Output of a DFT surrogate for possibly hypothetical materials.

[ML-r²SCAN+rVV10 shifted to the HSE06 gap] ZrSnSi2Se6 [Pc]: birefringence at 589 nm = 0.49
[ML-r²SCAN+U shifted to the HSE06 gap] RbNiO2 [Cmc21]: birefringence at 589 nm = 0.68
[ML-r²SCAN shifted to the HSE06 gap] GaO4Ta [Pna21]: birefringence at 589 nm = 0.074
[ML-r²SCAN shifted to the HSE06 gap] AgO4V [P1]: birefringence at 589 nm = 1.37